Estimates, from a fitted model

For each compound: ML-estimated heat of formation [eV/atom]; ML-estimated volume per atom [Å³/atom]
EuInNi: -0.42 22.2
V2S5 (C2/c): -0.83 18.14
NaNdO2: -2.97 15.16
SnCl4: -1.07 31.7
Mg3Tl2: -0.09 23.8
Ba2C2: -0.17 29.6
ScClO: -3.34 17.89
Si3B3H18N7: -0.41 10.47
Cd5Sb3: -0.06 27.8
BaH4SO6: -1.75 11.44
Cs2KYbCl6: -2.48 33.5
NaZnN (F-43m): -0.23 12.68
MgSn2: -0.14 25.5
P3Sr: -0.73 22.2
manganese tetrachloride: -0.97 24.6
Ce2TaO6: -3.63 13.28